Estimated by a model fitted to DFT

At the estimated r²SCAN+rVV10 level, Tc(0001) deposited on LaMg(111) shows an ideal work of separation of 2.95 J/m².
According to estimated r²SCAN+rVV10, Ce(001) on C49-structured HfSi$_{2}$(111) (remark: this method has passed no lab check, and failed one on pairs that react) has an ideal work of separation of 3.02 J/m².
According to estimated r²SCAN+rVV10, Pt(001) on SiC(110) (zinc blende type) (remark: this method failed its lab check) has an ideal work of separation of 3.95 J/m².
At the estimated r²SCAN+rVV10 level, F-43m NbRuSb(110) on Immm CsS(101) shows an ideal work of separation of 1.59 J/m².
At the estimated r²SCAN+rVV10 level, PtCoO$_{2}$(0001) deposited on Hf(0001) shows an ideal work of separation of 7.43 J/m².
According to estimated r²SCAN+rVV10, Ni$_{3}$C(10-14) deposited on AlAs(110) (remark: this method failed a lab check: work of separation) has an ideal work of separation of 2.92 J/m².
At the estimated r²SCAN+rVV10 level, Na(100) deposited on cubic C(111) (remark: this method failed a lab check: work of separation) shows an ideal work of separation of 1.44 J/m².
At the estimated r²SCAN+rVV10 level, TlBiS$_{2}$(0001) deposited on RbBr(100) shows an ideal work of separation of 0.18 J/m².
According to estimated r²SCAN+rVV10, LaRu$_{2}$(111) deposited on YMg(110) has an ideal work of separation of 2.14 J/m².
According to estimated r²SCAN+rVV10, TiAl$_{3}$(001) deposited on ScPd$_{3}$(100) has an ideal work of separation of 5.18 J/m².
At the estimated r²SCAN+rVV10 level, BaI$_{2}$(100) deposited on Ge$_{2}$ON$_{2}$(110) shows an ideal work of separation of 0.73 J/m².
At the estimated r²SCAN+rVV10 level, SrSe(100) deposited on Mg$_{2}$SiO$_{4}$(010) shows an ideal work of separation of 0.96 J/m².
At the estimated r²SCAN+rVV10 level, Be(0001) on anti-anatase-structured Mo$_{2}$N(101) (remark: this method has passed no lab check, and failed one on pairs that react) shows an ideal work of separation of 3.44 J/m².
According to estimated r²SCAN+rVV10, La(001) on Nb-terminated 211 MAX-structured Nb$_{2}$AlC(0001) (remark: this method has passed no lab check, and failed one on pairs that react) has an ideal work of separation of 2.89 J/m².
At the estimated r²SCAN+rVV10 level, BeS(110) deposited on AlAs(110) shows an ideal work of separation of 0.27 J/m².
According to estimated r²SCAN+rVV10, Ni$_{3}$Sn$_{4}$(001) deposited on InGaAs$_{2}$(100) [zincblende (110)] (remark: this method failed a lab check: work of separation) has an ideal work of separation of 1.24 J/m².
According to estimated r²SCAN+rVV10, P3121 BeF2(10-10) on R-3c AlF3(01-12) has an ideal work of separation of 2.1 J/m².
At the estimated r²SCAN+rVV10 level, NdZn(110) deposited on TaN(10-11) (P-62m) shows an ideal work of separation of 2.7 J/m².
At the estimated r²SCAN+rVV10 level, Pm-3m HfRu(100) on Fm-3m TbTe(100) shows an ideal work of separation of 2.36 J/m².
At the estimated r²SCAN+rVV10 level, TcP$_{3}$(100) deposited on BaAu$_{2}$O$_{4}$(100) shows an ideal work of separation of 3.17 J/m².
According to estimated r²SCAN+rVV10, Rh(100) deposited on ZrTe(10-10) has an ideal work of separation of 2.51 J/m².
At the estimated r²SCAN+rVV10 level, P63/mmc Ta3AlC2(0001) on P63/mmc La(0001) shows an ideal work of separation of 3.09 J/m².
At the estimated r²SCAN+rVV10 level, Fd-3m Fe3O4(100) on Fm-3m TiN(100) shows an ideal work of separation of 3.05 J/m².
According to estimated r²SCAN+rVV10, HfMo$_{2}$(110) deposited on Bi$_{2}$Ir$_{2}$O$_{7}$(110) has an ideal work of separation of 4.9 J/m².
According to estimated r²SCAN+rVV10, Zr(0001) deposited on RhSi(111) has an ideal work of separation of 4.8 J/m².
According to estimated r²SCAN+rVV10, Ta$_{2}$C(0001) deposited on Pd(100) has an ideal work of separation of 5.91 J/m².
At the estimated r²SCAN+rVV10 level, TaTe$_{4}$(110) deposited on HfSiO$_{4}$(101) (remark: this method failed a lab check: work of separation) shows an ideal work of separation of 0.53 J/m².
At the estimated r²SCAN+rVV10 level, P21/m NbSe3(001) on Pm-3m FeNi3(100) shows an ideal work of separation of 2.63 J/m².
According to estimated r²SCAN+rVV10, Pd$_{2}$B(110) deposited on TbNiSb(110) (remark: this method failed a lab check: work of separation) has an ideal work of separation of 2.38 J/m².
According to estimated r²SCAN+rVV10, P-6m2 WN(10-10) on P21/c Co2Al9(011) has an ideal work of separation of 2 J/m².
According to estimated r²SCAN+rVV10, Pm-3m LaZn(110) on Pm-3m Po(100) has an ideal work of separation of 1.6 J/m².
At the estimated r²SCAN+rVV10 level, PrHg(111) deposited on InSb(100) (remark: this method failed a lab check: work of separation) shows an ideal work of separation of 2.11 J/m².